Estimates from a network trained on simulations for materials that may not exist (not calculations):

Calculations on Ag2Sc2ZrS6 (P-31m) with ML-r2SCAN+rVV10 (remark: without LO-TO splitting) yield a highest Γ-point phonon frequency of 342 cm^-1. Calculations on BaCe2CoS5 (I4/mcm) with ML-r2SCAN meta-GGA (remark: without LO-TO splitting) yield a highest Γ-point phonon frequency of 378 cm^-1. Calculations on Pa2HfSnN4 (P4/mmm) with ML-r2SCAN meta-GGA (remark: without LO-TO splitting) yield a highest Γ-point phonon frequency of 617 cm^-1. With ML-r2SCAN+rVV10, we obtain for Li₂BaSn₂S₄ (R3̄m, rhombohedral) (remark: without LO-TO splitting) a highest Γ-point phonon frequency of 362 cm^-1. With ML-r2SCAN meta-GGA, we obtain for CsBaTa₂O₆F (P4/mmm, tetragonal) (remark: without LO-TO splitting) a highest Γ-point phonon frequency of 882 cm^-1. With ML-r2SCAN+rVV10, we obtain for NaI3 (Pnma) (remark: without LO-TO splitting) a highest Γ-point phonon frequency of 173 cm^-1. Calculations on Fe₆PPdO₁₃ (P3̄, trigonal) with ML-r2SCAN+U (remark: without LO-TO splitting) yield a highest Γ-point phonon frequency of 849 cm^-1. With ML-r2SCAN+rVV10, we obtain for Na₃Tl₂InS₆ (P1̄, triclinic) (remark: without LO-TO splitting) a highest Γ-point phonon frequency of 303 cm^-1.